Machine-learning estimates, not calculations

- Im-3 IrP3(100) on Cmc21 Rb2Se3(010): ML-predicted r2SCAN+rVV10 work of separation 0.6 J/m²
- tetragonal V3B2(100)/tetragonal Sr2TiO4(110) interface: ML-predicted r2SCAN+rVV10 (remark: this method failed a lab check: work of separation) work of separation 2.1 J/m²